Surrogate-model predictions

Crystal & Method & Remark & Ideal work of separation [J m⁻²] \\
\hline
Ca(111) on N-ended TaN(11−21) (ε-TaN structure) & estimated r²SCAN+rVV10 & this method has passed no lab check, and failed one on pairs that react & 2.64 \\
P6/mmm ThNi$_2$ (0001) on R$\bar{3}$c Al$_2$O$_3$ (11$\bar{2}$3) & estimated r²SCAN+rVV10 & this method failed a lab check: work of separation & 1.85 \\
Pnma NdRhO$_3$ (100) on Pnma GdAlO$_3$ (001) & estimated r²SCAN+rVV10 & - & 3.26 \\
P6$_3$/mmc WB$_2$ (10$\bar{1}$2) on Pbam PbZrO$_3$ (011) & estimated r²SCAN+rVV10 & this method failed a lab check: work of separation & 1.62 \\
Pm$\bar{3}$m VTc (111) on Pm$\bar{3}$m TaIr$_3$ (111) & estimated r²SCAN+rVV10 & - & 4.77 \\
R$\bar{3}$m MgAl$_2$Se$_4$ (0001) on R$\bar{3}$m Bi$_2$Te$_2$Se (0001) & estimated r²SCAN+rVV10 & - & 0.2 \\
Cd(0001) on Sc2O3(110) (bixbyite structure) & estimated r²SCAN+rVV10 & this method failed a lab check: a work of adhesion's change between two substrates & 0.67 \\
Fm$\bar{3}$m VH$_2$ (111) on P6$_3$mc Ru$_7$B$_3$ (0001) & estimated r²SCAN+rVV10 & - & 3.75 \\
P6$_3$/mmc Ho (10$\bar{1}$1) on I4$_1$/amd TbVO$_4$ (100) & estimated r²SCAN+rVV10 & this method failed a lab check: work of separation & 2.63 \\
F-43m AlAs(100) on P42/nmc Zn3P2(001) & estimated r²SCAN+rVV10 & - & 1.42 \\
Pm$\bar{3}$m TmAu (110) on Pmmn Cu$_3$Sn (100) & estimated r²SCAN+rVV10 & - & 2.39 \\
Pa$\bar{3}$ CuS$_2$ (110) on Pm$\bar{3}$m SrZrO$_3$ (110) & estimated r²SCAN+rVV10 & this method failed a lab check: work of separation & 1.33 \\
P6$_3$/mmc NbSe$_2$ (0001) on Pnnm FeSe$_2$ (001) & estimated r²SCAN+rVV10 & this method failed a lab check: work of separation & 0.62 \\
Fm-3m Ni(100) on Pm-3n Cr3Si(100) & estimated r²SCAN+rVV10 & - & 4.76 \\
interface between Na (110) and IrO$_2$ (100) & estimated r²SCAN+rVV10 & this method has passed no lab check, and failed one on pairs that react & 2.31 \\
I4/mcm CuAl$_2$ (110) on R$\bar{3}$m YOF (0001) & estimated r²SCAN+rVV10 & this method failed a lab check: work of separation & 0.45 \\